In addition, the ML-estimated band gap energy of In2Te0.02Se2.98 is 2.31 eV.
Table 1. Selected properties of Sr6Be6SbN7. ML-estimated band-gap energy: 1.27 electronvolts
Example 2.3. ZnIn0.03Ga0.97AlTe4 (I-4, #82) has an ML-estimated band-gap energy of 1.88 eV.
If I recall correctly, CeZn3Ag2 has an ML-estimated Debye temperature of 231 kelvin.
# room-temperature ML-estimated band gap for Cs2Nb2P2Se11
value = '1.57 eV'
CaS2 sample notes — ML-estimated bulk modulus should be 64 GPa.
SrHg2P2 (P-3m1) has an ML-estimated high-frequency dielectric constant of approximately 12.3.
<!-- AgHfKS3 (space group Cmcm) ML-estimated band gap: 1.67 eV -->